Estimated by a model fitted to DFT

According to ML-hybrid DFT (HSE06), the C(i)–Co(i) complex in rutile GeO2 (P42/mnm, No. 136) (remark: shallow levels aren't counted) has a (+6/+4) CTL above the VBM of 0.78 eV.

At the ML-predicted hybrid DFT (HSE06) level, the C(O)–Si(Al) complex in theta-Al2O3 (C2/m, No. 12) shows a pairing energy (positive means attraction) for neutral pair from neutral constituents of 3.98 eV.

At the ML-estimated hybrid DFT (HSE06) level, Cl on O's site next to Li on Be's site in wurtzite BeO (P63mc) shows a pairing energy (positive means attraction) for Cl(O)^{-1} + Li(Be)^{-1} → (Cl(O)–Li(Be))^{-2} of -0.06 eV.

According to ML-hybrid DFT (HSE06), Sr on In's site next to W on In's site in InGaZnO4 (P2/m) (an ordered alloy) has a pairing energy (positive means attraction) for Sr(In)^{-1} + W(In)^{+2} → (Sr(In)–W(In))^{+1} of 0.84 eV.

According to ML-hybrid DFT (HSE06), the Ba(Zr)–Be(Zr) complex in monoclinic ZrO2 has a pairing energy (positive means attraction) for neutral pair from neutral constituents of 2.4 eV.

At the estimated hybrid DFT (HSE06) level, the Li(Hf)–P(Hf) complex in monoclinic HfO2 (P21/c, No. 14) (remark: shallow levels aren't counted) shows a (0/−2) CTL above the VBM of 1.62 eV.

According to ML-hybrid DFT (HSE06), the Ga(Si)–Mn(i) complex in 3C-SiC has a pairing energy (positive means attraction) for Ga(Si)^{-1} + Mn(i)^{+1} → (Ga(Si)–Mn(i))^{0} of 0.84 eV.

At the ML-predicted hybrid DFT (HSE06) level, a substitutional C impurity at the N site adjacent to the vanadium interstitial in wurtzite GaN (P63mc, No. 186) shows a pairing energy (positive means attraction) for EF at the VBM of 1.2 eV.